{"formula": "AgAlSe2", "sg": "I-42d", "case": "(110) surface, from the bulk band edges", "xc": "ML-r2SCAN", "ionization energy [eV]": 6.0}
{"formula": "amorphous Ge25As18Te57", "xc": "ML-r²SCAN+rVV10", "remark": "a learned potential made the glass", "mass density ρ_m [g/cm³]": 5.3}